Estimates, from a fitted model

For each compound: ML-estimated band-gap energy [eV]; ML-estimated bulk modulus [GPa]; ML-estimated thermal conductivity λ [W/m·K]
Ba₂CdSeO₆: 3.08 120 2.85
MgSbO: 1.14 58 6.6
Cd₀.₄₅Be₀.₅₅Te: 2.56 52 3.36
K₂.₉₇Cs₀.₀₃VO₄ [No. 31]: 3.98 33 1.58
Cs₂LiEuCl₆: 3.14 21 0.93
VLu₀.₅₂Yb₀.₄₈O₄: 3.64 150 4.70
Tl₂CuBi₃Se₆: 0.40 38 0.455
Na₂GeTeS₆: 2.27 22 1.02
CuTiSnS3.92Bi0.08 [Fd-3m]: 0.56 71 0.84
Al₀.₆₇In₀.₃₃N: 3.53 180 20.2
AgAl₀.₉₅Ga₀.₀₅SiSe₄: 2.87 41 0.70
SrGeH₂O₄: 5.37 67 2.35
Na₂Cd₂S₃: 2.68 36 1.58
AgCr₀.₂₅In₀.₇₅S₂: 1.51 60 0.60
SrLa2ZnO5: 4.75 120 1.93
Ag₀.₈Ca₀.₂BiO₃: 1.23 110 1.44
In₁.₁₃Sb₀.₈₇Te₀.₃: 0.22 47 12.6
Rb4TeSeBr12: 2.05 16 0.421
NaCdPS₄: 3.18 27 1.25
In₂SrSe₄: 2.38 33 1.06
Ba₃Sm₂(AsS₄)₄: 2.48 32 0.89
Tl3SbSe3: 1.26 19 0.318
Zn₀.₅₉Cu₀.₄₁O: 2.15 120 5.5
Mg₆P₇: 1.58 61 3.04
Cs0.06Rb0.94SnI3: 1.56 14 0.327
Si₀.₈Ni₀.₂Sb: 0.57 68 5.2
EuErCoS₃: 1.20 61 1.47
As₃O₈Tl₃: 3.54 30 1.47
Sr₀.₁₈Eu₂.₈₂In₂P₄: 0.47 56 2.13
Cs₂SiTeO₆: 4.42 43 1.57
Sr₃Cd₃SiI₈: 2.71 21 0.407
KBeP: 2.03 40 11.7